Crystal; Functional; Interface energy [J m-2]
ZrZn on ZnO(000-1); ML-r²SCAN; -2.68
NbPd3 on SiGe(110); ML-r²SCAN; 0.07